BeZnSn2Sb4 (space group I-4), vacant antimony site, in the growth limit that most favours this defect / ML-r2SCAN with HSE06 band edges (remark: further charges may be stable) / formation energy ΔEf with the Fermi level at the center of the bandgap 1.53 eV